Estimates, from a fitted model

For each compound: ML-estimated band gap [eV]; ML-estimated zero-frequency dielectric constant
LaNaO2 is 5.24 19.3
MgGeSb2 is 0.88 14.3
Sr2V2.95Co0.05Se5O18 is 2.42 11.2
LaLiTeS is 2.29 16.0
Y2SeO2 is 3.69 13.0
Ca2LaEu4Sb5 is 0.54 18.2
YTa7Be2S21 is 1.26 22.3
ZnGeSb2 is 0.54 16.8
RbNdCdSe3 (Cmcm) is 2.43 11.9
Sr1.5Ba0.5PbO4 is 1.88 22.8
K3.6CaRb0.4Ni3F12 is 5.30 6.5
Zn0.96Mn0.04Te is 2.29 10.3
BaZr0.999Nb0.001O3 is 4.81 47.6
Ga0.75Al0.25SO4F is 6.88 6.5
Li3GaP2 is 2.23 12.4
EuPr2Se4 is 1.40 18.0
Bi0.46Sb1.54Se2.7S0.3 (Pnma) is 1.01 97
Bi2Ce2O19P4Rb4 is 2.57 10.1
As2Te2.55Cd0.45 is 0.69 95
WS0.8Se1.2 is 1.80 12.0
Li0.75K2.25Sb is 1.24 10.9
Na3Nb2AsSe11 is 1.52 12.0
SrFeSnO4 (Pnma) is 2.12 13.2
AlTl2GaTe4 is 1.13 24.2
Sm3Fe3Si2O13 is 2.43 16.9
Cs2SnI3.85Cl2.15 is 1.81 7.7
DyFe0.5Ga0.5O3 is 2.39 21.4
Sr6Fe6As6SiO5 is 0.46 17.7
Cs3Nb1.9Ta0.1AsSe11 is 1.37 10.5
Sr2PClO4 is 6.69 8.8
Al0.7In0.3N (P63mc) is 3.65 9.9